# Estimates from a network trained on simulations for real and hypothetical materials (not first-principles results)

With ML-HSE06, we obtain for Rb2LaMg3MnH13 [Pca21] a predicted band gap of 2.6 eV. With ML-GW (G0W0 from HSE06), we obtain for Al₈BiIn₃P₁₂ [No. 1] a predicted band gap of 1.2 eV. With ML-HSE06, we obtain for CaGa₁₀O₁₆ [No. 160] a predicted band gap of 3.9 eV. Calculations on Sr3Rh2O7 [I4/mmm] with ML-HSE06 yield a predicted band gap of 0.0 eV. Calculations on I₂O₈Sr₃W₃ [No. 62] with ML-HSE06 yield a predicted band gap of 1.7 eV. With ML-HSE06, we obtain for CoGeNaO₄ [No. 2] a predicted band gap of 4.1 eV. With ML-HSE06, we obtain for BaAgScSeS2 [Cmcm] a predicted band gap of 1.9 eV. With ML-HSE06, we obtain for O₁₀Te₂V₂Zn [No. 2] a predicted band gap of 3.3 eV. With ML-HSE06, we obtain for RbBr5 [Cm] a predicted band gap of 2.6 eV. With ML-HSE06, we obtain for BeO₄Tm₂ [No. 62] (remark: 4f levels left out) a predicted band gap of 5.9 eV. Calculations on F₅HfK [No. 71] with ML-HSE06 yield a predicted band gap of 9.0 eV. With ML-HSE06, we obtain for C₄CoLiN₄S₄ [No. 10] a predicted band gap of 1.9 eV.